Estimates, from a fitted model

For each compound: ML-estimated band gap [eV]; ML-estimated thermal conductivity [W/(cm K)]; ML-estimated volume per atom [Å³]
LaCuO1.7I0.3 | 3.12, 0.0202, 18.18
NaSr2AgSb2 | 0.97, 0.0126, 30.0
Na5IO6 | 3.44, 0.0259, 12.28
Ge0.23Sn0.77S | 1.27, 0.0091, 23.8
La2Cu2S2O3 (I4/mmm) | 1.97, 0.0225, 16.04
Na2ZnSn1.92Hf0.08S6 | 2.86, 0.0120, 25.3
Rb1.88Cs0.12Ni2S3 | 1.07, 0.0167, 25.1
Rb2ZnTe2 | 3.08, 0.0089, 38.5
Ag3Ga3Ge7Se20 | 2.15, 0.0065, 25.1
Cs5As5Se12 | 1.71, 0.0072, 34.1
LaFe4Sb1.2P10.8 | 0.17, 0.071, 14.89
Zn2GeCS2 (Imm2) | 2.42, 0.0396, 18.15
ZrFeSe3 (Pnma) | 0.62, 0.0218, 22.0
Sb2Se2.61S0.39 | 1.19, 0.0084, 26.7
P2SnBe | 1.63, 0.193, 19.68
ErCoO0.6Se2.4 | 0.40, 0.0175, 19.01